Estimated by a model fitted to DFT

## Hf0.5Zr0.5O2 in hafnia's polar orthorhombic form, with Hf and Zr in alternate (001) planes, P on O's site next to Si on Zr's site
ML-HSE06 results
remark: shallow levels aren't counted
thermodynamic charge transition level (+1/-1) from the valence band: 2.86 eV

## diamond cubic Si (Fd-3m), first-neighbour pair formed by one Pd atom in place of a host Si atom and a single Al atom replacing Si
ML-estimated HSE06 results
remark: shallow levels aren't counted
E(0/-1) − E_VBM: 0.69 eV

## monoclinic HfO2 (P21/c), K_i defect directly beside N at an interstitial site
surrogate HSE06 results
remark: shallow levels aren't counted
ε(+3/+2) − E_V: 1.79 eV

## rutile GeO2, first-neighbour pair formed by Sc at a site normally held by Ge and the V_Ge defect
ML-estimated HSE06 results
remark: shallow levels aren't counted
transition level above valence band (-1/-3): 1.97 eV

## wurtzite ZnO (P63mc), niobium on the zinc site paired with niobium substituting for zinc
ML-HSE06 results
remark: shallow levels aren't counted
transition level above valence band (+3/+2): 1.58 eV

## hexagonal La2O3, nearest-neighbour configuration of one Mo atom in place of a host La atom and the Li_i defect
surrogate HSE06 results
remark: shallow levels aren't counted
+2/+1 level relative to the VBM: 3.77 eV

## bulk 2H-WSe2, O atom at an interstitial site beside substitutional Lu on the W sublattice
ML-predicted HSE06 results
remark: shallow levels aren't counted
ε(-1/-2) above the valence band maximum: 0.88 eV

## zinc-blende SiGe (F-43m), C_Si substitution paired with a Ni atom at an interstitial site, an ordered alloy
ML-estimated HSE06 results
remark: shallow levels aren't counted
ε(+1/0) referenced to the valence band edge: 0.04 eV